Compound & Functional & Remark & ρ [g/cm3] \\
\hline
Al60Y32Ir8 metallic glass & ML-r²SCAN & a learned potential made the glass & 4.67 \\
a-(B2O3)0.533(Al2O3)0.371(SiO2)0.095 & ML-r²SCAN+rVV10 & a learned potential made the glass & 2.32 \\
a-Si0.58Mg0.42O0.529N0.701 & ML-r²SCAN+rVV10 & a learned potential made the glass & 2.90 \\
amorphous Zn79Fe12Ti9 oxide & ML-r²SCAN+rVV10 & a learned potential made the glass & 5.35 \\